Neural-network predictions for real and hypothetical materials (not first-principles results).

formula; symmetry; method; remark; result
AsSbTeSe glass (atomic ratio As:Sb:Te:Se = 9:54:12:25); -; ML-r²SCAN+rVV10; a learned potential made the glass; formation energy -0.01 eV/atom
InGaAs₂/amorphous P₀.₆Si₀.₄O₂.₃ interface; -; ML-r²SCAN with hybrid band edges; "a learned potential made the glass; this method failed a lab check"; electron barrier 4.80 eV
TlBa₁₆Cu₁₅O₂₄; Cm; ML-HSE; -; estimated band gap 2.95 eV
Sr₄ZnGa; P4/mmm; ML-r²SCAN; -; plasma frequency 3.24 eV